Rough figures, taken from calculations and perturbed at random.

Approximate HSE06 binding energy (positive if they attract) (Al_Ti(+1) + Nb_Ti(+1) → Al_Ti–Nb_Ti(+2)) for Nb at the Ti position neighboring Al at the Ti position in anatase (TiO2) (remark: the host may rearrange around Al_Ti–Nb_Ti(+2); the host may rearrange around Al_Ti(+1)): 0.0 eV.
With the approximate HSE06 functional, the binding energy (positive if they attract) (Al_Zn(+1) + N_O(-1) → Al_Zn–N_O(0)) for Al on Zn's site next to N on O's site in wurtzite ZnO (P63mc) works out to 0.52 eV.
What does approximate r²SCAN give for the binding energy (positive if they attract) (Ga_Al(0) + Ga_Al(0) → Ga_Al–Ga_Al(0)) of Ga at the Al position neighboring Ga at the Al position in wurtzite AlN? -0.15 eV.
With the approximate PBE0 functional, the binding energy (positive if they attract) (B_Si(-1) + Hf_Si(-2) → B_Si–Hf_Si(-3)) for Hf at the Si position neighboring B at the Si position in β-Si3N4 (remark: some electrons of B_Si–Hf_Si(-3) may be the host's own; some electrons of Hf_Si(-2) may be the host's own) works out to -0.15 eV.
Question: For Ta at the W position neighboring N at the Se position in 2H-WSe2 (P63/mmc, #194), what is the binding energy (positive if they attract) (Fermi level at mid-gap) in approximate HSE06? Answer: -0.45 eV.
The value we adopt for the approximate HSE06 binding energy (positive if they attract) (P_Si(+1) + v_Si(-2) → P_Si–v_Si(-1)) of a vacant Si site neighboring P at the Si position in 4H-SiC (P63mc, #186) (remark: P_Si–v_Si can rearrange into a lower defect; v_Si can rearrange into a lower defect) is about 1.69 eV.
According to approximate HSE06, the binding energy (positive if they attract) (Ca_Al(-1) + Ge_Al(-3) → Ca_Al–Ge_Al(-4)) for Ge at the Al position neighboring Ca at the Al position in alpha-Al2O3 (remark: some electrons of Ca_Al–Ge_Al(-4) may be the host's own; some electrons of Ge_Al(-3) may be the host's own) equals -0.4 eV.
Property: binding energy (positive if they attract) (Al_Si(0) + F_O(+1) → Al_Si–F_O(+1)); system: F at the O position neighboring Al at the Si position in alpha-quartz SiO2; approximate r²SCAN value: about 0.98 eV.
Method: approximate HSE06; property: binding energy (positive if they attract) (Ge_C(0) + Sn_C(0) + h⁺ → Ge_C–Sn_C(+1)); structure: Ge on C's site next to Sn on C's site in C (Fd-3m) (remark: Ge_C–Sn_C(+1) may not be converged); value: about -2.32 eV.
The approximate HSE06 value of the binding energy (positive if they attract) (Zr_Al(0) + Zr_Al(0) → Zr_Al–Zr_Al(0)) for Zr at the Al position neighboring Zr at the Al position in wurtzite AlN is about 1.2 eV.
Density functional theory with approximate PBE0 puts the binding energy (positive if they attract) (S_O(+2) + Zr_Ga(+1) → S_O–Zr_Ga(+3)) for Zr at the Ga position neighboring S at the O position in monoclinic Ga2O3 at -1.12 eV.
Evaluating the binding energy (positive if they attract) (Hf_In(+1) + Zr_In(+1) → Hf_In–Zr_In(+2)) for Zr at the In position neighboring Hf at the In position in bixbyite In2O3 (Ia-3, #206) with approximate r²SCAN gives about -0.03 eV.
Next is Ta at the Hf position neighboring Sr at the Hf position in monoclinic HfO2 (P21/c, #14) (remark: the host may rearrange around Sr_Hf–Ta_Hf(+2); the host may rearrange around Sr_Hf(+2)), where approximate HSE06 puts the binding energy (positive if they attract) (Fermi level at the host's own trapped hole's level) at -1.20 eV.
Approximate HSE06 binding energy (positive if they attract) (F_O(+1) + Sr_Zr(0) + h⁺ → F_O–Sr_Zr(+2)) for F on O's site next to Sr on Zr's site in monoclinic ZrO2 (P21/c) (remark: the host may rearrange around F_O–Sr_Zr(+2); the host may rearrange around Sr_Zr(0)): 1.1 eV.
The predicted binding energy (positive if they attract) (C_Si(0) + F_O(0) → C_Si–F_O(0)) for F at the O position neighboring C at the Si position in alpha-quartz SiO2 (remark: the host may rearrange around F_O(0)), using approximate r²SCAN, is about 2.6 eV.
